## CsYTe3O8 (R-3)
ML-DFT (r2SCAN) results
effective mass of holes in the c direction: 6 m_0

## chalcopyrite BeGeN2
ML-DFT (r2SCAN) results
effective mass of holes in the c direction: 0.9 m_0

## CsVF6 (cesium hexafluorovanadate(V)) (R-3m, No. 166)
ML-DFT (r2SCAN) results
effective mass of holes in the c direction: 8 m_0

## F12Ga3K2Rb (R-3m, No. 166)
ML-DFT (r2SCAN) results
effective mass of holes in the c direction: 18 m_0

## Cr2O14Si4Sr3 (P1, No. 1)
ML-r2SCAN+U results
effective mass of holes in the c direction: 8 m_0

## Pu4Mn2O7 (Cmce)
ML-r2SCAN+U results
effective mass of holes in the c direction: 8 m_0

## La3O7Os (Cmcm, No. 63)
ML-DFT (r2SCAN) results
effective mass of holes in the c direction: 7 m_0

## Ag2Br2HgTe (Cmc21, No. 36)
ML-DFT (r2SCAN) results
effective mass of holes in the c direction: 2.1 m_0

## Li2NbO6V (P-1, No. 2)
ML-DFT (r2SCAN) results
effective mass of holes in the c direction: 5 m_0

## F2Ho2Sn (P-3m1, No. 164)
ML-DFT (r2SCAN) results
effective mass of holes in the c direction: 7 m_0

## F6Fr2LiTi (Immm, No. 71)
ML-r2SCAN+U results
effective mass of holes in the c direction: 23 m_0

## KTi2O3N (P6322)
ML-DFT (r2SCAN) results
effective mass of holes in the c direction: 1.7 m_0